1. SrCa₂O₃ (1 0 -1) surface (space group C2/c): ML-r2SCAN meta-GGA ionization potential 4.08 eV
2. LaAcGa2O6 (space group P4/mmm), (212) surface: ML-r2SCAN meta-GGA ionization potential 5.97 eV
3. BeAl2S4 (space group R-3), (0001) surface: ML-r2SCAN meta-GGA ionization potential 6.42 eV
4. GaNaSiSe₄ (0 1 0) surface (space group Pc): ML-r2SCAN meta-GGA ionization potential 5.85 eV
5. Al₃BiTe₆ (0001) surface (space group P-31m): ML-r2SCAN meta-GGA ionization potential 5.35 eV
6. VI₂ (0001) surface (space group P-3m1): ML-r2SCAN+rVV10 ionization potential 5.41 eV
7. Ca3Bi2Se6 (space group R-3m), (0001) surface: ML-r2SCAN+rVV10 ionization potential 6.33 eV
8. Li4Sr3Ge2N6 (space group C2/m), (11-2) surface: ML-r2SCAN meta-GGA ionization potential 3.07 eV
9. Ba₂S₃ (1 1 -4) surface (space group C2/c): ML-r2SCAN+rVV10 ionization potential 4.24 eV
10. BiNiZnO2(PO4) (space group Pnma), (301) surface: ML-GGA-PBEsol ionization potential 5.76 eV
11. SrCs₃Br₅ (1 0 0) surface (space group I4/mcm): ML-r2SCAN meta-GGA ionization potential 5.77 eV
12. CuGa₂O₆P (0 2 1) surface (space group C2/c): ML-r2SCAN meta-GGA ionization potential 5.83 eV